Values estimated by a neural network for materials that may not exist (not first-principles results):

Compound; Symmetry; System; Functional; Remark; Trap level Et − Ev (1-/0) [eV]
LaLiHf2N4; Cmcm; Li vacancy; ML-DFT-HSE06; further charges may be stable; 0.08
ZnMg3S4; R3m; S vacancy; ML-r2SCAN with HSE06 band edges; further charges may be stable; 3.84
In7AlP8; F-43m; point defect Fe(In); ML-DFT-HSE06; further charges may be stable; 0.77
La3SbSe6; Cmc2_1; point defect La(Se); ML-DD-RSH-CAM; further charges may be stable; 1.50
ScB3N4; P-3c1; interstitial B; ML-r2SCAN with HSE06 band edges; further charges may be stable; 3.18
CdAlSbS; R3m; In on Al's site; ML-DFT-HSE06; further charges may be stable; 1.35
Rb3ZnHSe3; P2_1/c; point defect Vac(H); ML-DFT-HSE06; further charges may be stable; 1.27
Li2MgCd3Cu2Si2Se10; P-1; point defect Vac(Cu); ML-r2SCAN+rVV10 with HSE06 band edges; further charges may be stable; 0.25
LuVO4; I4_1/a; point defect F(O); ML-r2SCAN with HSE06 band edges; further charges may be stable; 4.10
MgZnSe2; I-42d; point defect Vac(Mg); ML-r2SCAN with HSE06 band edges; further charges may be stable; 1.11
GaN; P6_3mc; vanadium at the Ga position; ML-r2SCAN with HSE06 band edges; further charges may be stable; 3.54
HfZrO4; Cmmm; point defect Al(Zr); ML-r2SCAN with HSE06 band edges; further charges may be stable; 0.89
LiNbO2; R3m; point defect Al(i); ML-DFT-HSE06; further charges may be stable; 1.97
MgSiN2; Pna21; Li on Mg's site; ML-r2SCAN with HSE06 band edges; further charges may be stable; 1.06
ZrO2; Pbca; point defect Vac(O); ML-DD-RSH-CAM; further charges may be stable; 5.73
SrCuSF; P4/nmm; point defect O(S); ML-DFT-HSE06; further charges may be stable; 2.66